Surrogate-model predictions

monoclinic HfO2 (P21/c), Li on Hf's site next to interstitial O / ML-HSE06 / binding energy (positive if they attract) (between neutral defects) 1.75 eV
wurtzite aluminium nitride (P6₃mc), complex formed by a Ti substitutional on Al and an interstitial O atom / surrogate HSE06 (remark: shallow levels aren't counted) / transition level above valence band (+1/-1) 2.35 eV
4H-carborundum (P6₃mc), complex formed by a Ga substitutional on C and a P substitutional on Si / estimated HSE06 / binding energy (positive if they attract) (Ga_C(+1) + P_Si(+1) → Ga_C–P_Si(+2)) 0.34 eV
monoclinic zirconium(IV) oxide, complex formed by a Sc substitutional on Zr and a Si substitutional on O / ML-estimated HSE06 / binding energy (positive if they attract) (Sc_Zr(-1) + Si_O(0) → Sc_Zr–Si_O(-1)) 0.34 eV
theta-aluminum(III) oxide, complex formed by a Mo substitutional on Al and a W substitutional on Al / ML-estimated HSE06 (remark: shallow levels aren't counted) / transition level above valence band (+2/+1) 3.1 eV
ordered Hf₀.₅Zr₀.₅O₂ (Pc), complex formed by a Ga substitutional on Zr and an In substitutional on Hf, ordered alloy / ML-estimated HSE06 (remark: shallow levels aren't counted) / transition level above valence band (-2/-4) 5.46 eV
wurtzite gallium mononitride (P6₃mc), complex formed by a La substitutional on Ga and a Ga interstitial / surrogate HSE06 / binding energy (positive if they attract) (La_Ga(0) + Ga_i(+3) → La_Ga–Ga_i(+3)) 0.96 eV